Estimated by a model fitted to DFT

Task: estimate the surrogate r2SCAN+rVV10 result for a SrRuO3(100) [Pnma]/Nb4AlC3(0001) [P6_3/mmc] junction.
Answer: work of separation 3.45 J/m²

Task: estimate the surrogate r2SCAN+rVV10 result for a V2AlC(0001) [P6_3/mmc]/Re(0001) [P6_3/mmc] junction.
Answer: work of separation 5.94 J/m²

Q: What does surrogate r2SCAN+rVV10 give for a ScAs(100) [Fm-3m]/MgCu2(100) [Fd-3m] junction?
A: The work of separation is 1.64 J/m².

Q: What does surrogate r2SCAN+rVV10 give for a PbSe(111) [Fm-3m]/AlSb(111)A [F-43m] junction?
A: The work of separation is 1.05 J/m².

Q: What does surrogate r2SCAN+rVV10 give for a FeNi(001) [P4/mmm]/SiO2(001) [I-42d] junction (remark: this method failed a lab check: work of separation)?
A: The work of separation is 2.31 J/m².

Q: What does surrogate r2SCAN+rVV10 give for a TiTc(100) [Pm-3m]/ZnAl2Se4(100) [I-4] junction (remark: this method failed a lab check: work of separation)?
A: The work of separation is 1.59 J/m².

Q: What does surrogate r2SCAN+rVV10 give for a ZrRh3(100) [Pm-3m]/CoSi2(111) [Fm-3m] junction?
A: The work of separation is 4.53 J/m².

Task: estimate the surrogate r2SCAN+rVV10 result for a TaIr3(111) [Pm-3m]/Ac(111) [Fm-3m] junction.
Answer: work of separation 3.46 J/m²

Q: What does surrogate r2SCAN+rVV10 give for an YSe(100) [Fm-3m]/CuInS2(110) [I-42d] junction (remark: this method failed a lab check: work of separation)?
A: The work of separation is 1.24 J/m².

Q: What does surrogate r2SCAN+rVV10 give for a Nb3Al2C(100) [P4_132]/Mo3Te4(10-11) [R-3] junction?
A: The work of separation is 2.39 J/m².

Task: estimate the surrogate r2SCAN+rVV10 result for a Ni3S2(21-31) [R32]/Ta2Si(101) [I4/mcm] junction.
Answer: work of separation 2.96 J/m²

Task: estimate the surrogate r2SCAN+rVV10 result for a MoC(10-10) [P-6m2]/NbPd3(001) [I4/mmm] junction.
Answer: work of separation 5.25 J/m²

Q: What does surrogate r2SCAN+rVV10 give for a CoSi2(110) [Fm-3m]/BaF2(110) [Fm-3m] junction (remark: this method failed a lab check: work of separation)?
A: The work of separation is 0.52 J/m².

Task: estimate the surrogate r2SCAN+rVV10 result for a film of Sc(0001) on BeAl2O4(101) (remark: this method failed a lab check: a work of adhesion's change between two substrates).
Answer: work of separation 2.32 J/m²

Q: What does surrogate r2SCAN+rVV10 give for an YSi2(103) [I4_1/amd]/Zr(10-10) [P6_3/mmc] junction?
A: The work of separation is 2.99 J/m².

Task: estimate the surrogate r2SCAN+rVV10 result for a Hf3Te2(001) [I4/mmm]/SrHg(100) [Pm-3m] junction.
Answer: work of separation 1.06 J/m²

Q: What does surrogate r2SCAN+rVV10 give for a film of Be(0001) on CeO2(111) (remark: this method failed a lab check: a work of adhesion's change between two substrates)?
A: The work of separation is 1.79 J/m².

Q: What does surrogate r2SCAN+rVV10 give for P63/mcm Zr5Al3C(10-10) on Fm-3m TbAs(100)?
A: The work of separation is 1.83 J/m².

Task: estimate the surrogate r2SCAN+rVV10 result for a SrCN2(01-12) [R-3m]/SnO2(110) [P4_2/mnm] junction.
Answer: work of separation 1.11 J/m²

Task: estimate the surrogate r2SCAN+rVV10 result for P41212 Ti5Si4(001) on P-6m2 NbN(10-12).
Answer: work of separation 4.06 J/m²

Q: What does surrogate r2SCAN+rVV10 give for a RuAl(111) [Pm-3m]/K(110) [Im-3m] junction?
A: The work of separation is 1.36 J/m².

Task: estimate the surrogate r2SCAN+rVV10 result for an Y2BiO2(001) [I4/mmm]/Pd(100) [Fm-3m] junction.
Answer: work of separation 3.57 J/m²

Q: What does surrogate r2SCAN+rVV10 give for a Ti3SiC2(0001) [P6_3/mmc]/Hf2Si(101) [I4/mcm] junction?
A: The work of separation is 3.69 J/m².

Q: What does surrogate r2SCAN+rVV10 give for a Pb(111) [Fm-3m]/Ti3B4(001) [Immm] junction?
A: The work of separation is 2.12 J/m².